- TiAl(101)/ThO2(110) stack: ML-r2SCAN+rVV10 (remark: this method failed a lab check) W_sep 1.37 J/m2
- Nb(110)/MgGa2O4(001) stack: ML-r2SCAN+rVV10 (remark: this method failed a lab check) W_sep 1.55 J/m2